Estimated by a model fitted to DFT

{"formula": "HfSi2(001) on a LiGa(111) substrate", "xc": "ML-predicted r²SCAN+rVV10", "work per unit area to separate the interface into two free surfaces [J/m2]": 1.3}
{"formula": "I41/amd Mo2N(001) on I-42d CuInTe2(110)", "xc": "ML-predicted r²SCAN+rVV10", "remark": "this method failed a lab check: work of separation", "work per unit area to separate the interface into two free surfaces [J/m2]": 1.8}
{"formula": "Y5Ge3(0001) on a Ti2AlC(0001) substrate", "xc": "ML-predicted r²SCAN+rVV10", "work per unit area to separate the interface into two free surfaces [J/m2]": 3.3}
{"formula": "Ti5Si4(100) on a Mo3Ge(111) substrate", "xc": "ML-predicted r²SCAN+rVV10", "work per unit area to separate the interface into two free surfaces [J/m2]": 4.5}
{"formula": "P4/mmm CoPt(100) on Pnma Ni2Si(100)", "xc": "ML-predicted r²SCAN+rVV10", "work per unit area to separate the interface into two free surfaces [J/m2]": 4.6}
{"formula": "TaSi2(0001) on a cubic CdSe(111)A substrate", "xc": "ML-predicted r²SCAN+rVV10", "remark": "this method failed a lab check: work of separation", "work per unit area to separate the interface into two free surfaces [J/m2]": 1.2}
{"formula": "Mo2N(100) on a BeO(10-10) substrate", "xc": "ML-predicted r²SCAN+rVV10", "remark": "this method failed a lab check: work of separation", "work per unit area to separate the interface into two free surfaces [J/m2]": 1.1}
{"formula": "P63/mmc V2GaC(0001) on Cmcm Ca3VN3(100)", "xc": "ML-predicted r²SCAN+rVV10", "remark": "this method failed a lab check: work of separation", "work per unit area to separate the interface into two free surfaces [J/m2]": 1.6}
{"formula": "NdSb(100) on a Pm(0001) substrate", "xc": "ML-predicted r²SCAN+rVV10", "work per unit area to separate the interface into two free surfaces [J/m2]": 1.6}
{"formula": "Fm-3m ScS(100) on R-3m KLaO2(0001)", "xc": "ML-predicted r²SCAN+rVV10", "remark": "this method failed a lab check: work of separation", "work per unit area to separate the interface into two free surfaces [J/m2]": 0.2}
{"formula": "TaSe3(001) on a CoAl(110) substrate", "xc": "ML-predicted r²SCAN+rVV10", "work per unit area to separate the interface into two free surfaces [J/m2]": 1.6}
{"formula": "Ta(110) on a Ta4N5(001) substrate", "xc": "ML-predicted r²SCAN+rVV10", "work per unit area to separate the interface into two free surfaces [J/m2]": 3.4}
{"formula": "Ni(100) on a Sc2O3(100) substrate", "xc": "ML-predicted r²SCAN+rVV10", "remark": "this method failed a lab check: work of separation", "work per unit area to separate the interface into two free surfaces [J/m2]": 1.4}
{"formula": "Nb5Si3(101) on a rhombohedral MoS2(0001) substrate", "xc": "ML-predicted r²SCAN+rVV10", "remark": "this method failed a lab check: work of separation", "work per unit area to separate the interface into two free surfaces [J/m2]": 1.3}
{"formula": "Ag(110) on a Pt3Ge(112) substrate", "xc": "ML-predicted r²SCAN+rVV10", "work per unit area to separate the interface into two free surfaces [J/m2]": 2.5}
{"formula": "Pnma Sr2Si(010) on R-3m KLaTe2(01-12)", "xc": "ML-predicted r²SCAN+rVV10", "work per unit area to separate the interface into two free surfaces [J/m2]": 0.7}